Estimated by a model fitted to DFT

Task: estimate the ML-HSE06 result for a single Si atom replacing O next to Mg occupying one Hf site in polar orthorhombic HfO2.
Answer: binding energy (positive if they attract) (Mg_Hf(-2) + Si_O(+4) → Mg_Hf–Si_O(+2)) 3.19 eV